Values estimated by a neural network for possibly hypothetical materials:

[ML-r²SCAN+rVV10] ZnAu2SiS4 in P-42c, tetragonal: shear elastic modulus = 14 GPa